Neural-network predictions for materials that may not exist (not simulated directly):

Crystal  Symmetry  System  Theory  VBM depth below vacuum [eV]
(100)-oriented CCsNTe surface  Pnma  from the bulk band edges  ML-r²SCAN+rVV10  5.17
(20-1)-oriented AgO3SrY surface  P21/m  from the bulk band edges  ML-DFT (r2SCAN)  4.25